Estimated by a model fitted to DFT

According to ML-estimated HSE06 hybrid DFT, the complex formed by vanadium in an interstitial position and a hafnium-for-gallium substitution in gallium mononitride (GaN) has a binding energy E$_{b}$ (Fermi level at the conduction band minimum, positive means attraction) of 0.59 eV.
According to estimated HSE06 hybrid DFT, the hafnium-boron pair ($\mathrm{Hf_{La}}$–$\mathrm{B_{La}}$) in hexagonal lanthanum sesquioxide has a binding energy E$_{b}$ ($\mathrm{B_{La}}^{•}$ + $\mathrm{Hf_{La}}^{•}$ → ($\mathrm{B_{La}}$-$\mathrm{Hf_{La}}$)$^{••}$, positive means attraction) of 0.32 eV.
According to surrogate HSE06 hybrid DFT, the selenium-selenium pair ($\mathrm{Se_{O}}$–$\mathrm{Se_{O}}$) in polar orthorhombic hafnium(IV) oxide in Pca2$_{1}$, #29 has a binding energy E$_{b}$ ($\mathrm{Se_{O}}$′ + $\mathrm{Se_{O}}$′ → ($\mathrm{Se_{O}}$-$\mathrm{Se_{O}}$)′′, positive means attraction) of 0.85 eV.
According to ML-HSE06 hybrid DFT, the fluorine-beryllium pair ($\mathrm{F_{O}}$–$\mathrm{Be_{Si}}$) in α-quartz silicon(IV) oxide in P3$_{2}$21, #154 has a binding energy E$_{b}$ (neutral pair from neutral constituents, positive means attraction) of 6.35 eV.
According to estimated HSE06 hybrid DFT, the cobalt-cadmium pair ($\mathrm{Co_{i}}$–$\mathrm{Cd_{In}}$) in indium monophosphide (InP) has a binding energy E$_{b}$ (neutral pair from neutral constituents, positive means attraction) of 1.84 eV.
At the estimated HSE06 hybrid DFT level, the iron-carbon pair ($\mathrm{Fe_{Al}}$–$\mathrm{C_{N}}$) in aluminium nitride (AlN) shows a binding energy E$_{b}$ (neutral pair from neutral constituents, positive means attraction) of 0.88 eV.
According to surrogate HSE06 hybrid DFT, the lithium-antimony pair ($\mathrm{Li_{i}}$–$\mathrm{Sb_{Si}}$) in 4H-carborundum has a binding energy E$_{b}$ ($\mathrm{Sb_{Si}}^{•}$ + $\mathrm{Li_{i}}$′ → ($\mathrm{Sb_{Si}}$-$\mathrm{Li_{i}}$)$^{×}$, positive means attraction) of 1.02 eV.
According to ML-HSE06 hybrid DFT, the zirconium-gallium pair ($\mathrm{Zr_{In}}$–$\mathrm{Ga_{In}}$) in indium gallium zinc oxide (InGaZnO$_{4}$) in P2/m, #10 (alloy in an ordered configuration) has a binding energy E$_{b}$ (Fermi level at the conduction band minimum, positive means attraction) of 0.03 eV.